# Neural-network predictions

compound & symmetry & system & method & remark & result \\
\hline
Sr$_{2}$CrO$_{4}$ & I4/mmm, no. 139 & (103) facet & ML-DFT-r2SCAN & - & surface energy per unit area 1.0 J/m^2 \\
P$_{2}$Rh$_{2}$Sb & P4/mbm, no. 127 & - & ML-DFT-r2SCAN & - & predicted band gap E$_{g}$ 0.0 eV \\
NbSb$_{2}$(001)/SrMg(110) stack & - & - & ML-r2SCAN+rVV10 & this method failed a lab check & work per unit area to separate the interface into two free surfaces 2.2 J/m^2 \\
Ga$_{3}$Cu$_{2}$ & P4/mbm, no. 127 & - & ML-DFT-r2SCAN & - & modulus of rigidity (G) 31 GPa \\
amorphous Hf$_{0.63}$Ta$_{0.25}$La$_{0.12}$O$_{2.06}$ & - & - & ML-r2SCAN+rVV10 & a learned potential made the glass & formation energy E$_{f}$ -3.6 eV per atom \\
LaRh$_{2}$(100)/CaSe(100) interface & - & - & ML-r2SCAN+rVV10 with HSE06 band edges & this method failed a lab check & electron injection barrier 0.8 eV \\
Au$_{3}$CdBi$_{5}$ & P31m, no. 157 & - & ML-DFT-PBEsol & - & modulus of rigidity (G) 15 GPa \\
palmierite (potassium lead sulfate) & - & point defect F$_{\mathrm{O}}$, under the most favorable growth conditions for the defect & ML-r2SCAN with HSE06 band edges & further charges may be stable & energy of defect formation with the Fermi level at the gap centre 1.0 eV \\
film of Ag(001) on ZnTiO$_{3}$(10$\bar{1}$4) & - & - & ML-r2SCAN+rVV10 & this method failed a lab check & reversible work per unit area to separate the interface into two free surfaces 0.8 J/m^2 \\
Sc$_{2}$TiVO$_{6}$ & R3, no. 146 & - & ML-r2SCAN+U and HSE06 & - & static dielectric constant 20 \\
Al$_{4}$Sb$_{3}$N & P$\bar{4}$3m, no. 215 & - & ML-DFT-r2SCAN & - & modulus of rigidity (G) 32 GPa \\
InP(110)/KI(100) stack & - & - & ML-r2SCAN+rVV10 & this method failed a lab check & work per unit area to separate the interface into two free surfaces 0.2 J/m^2 \\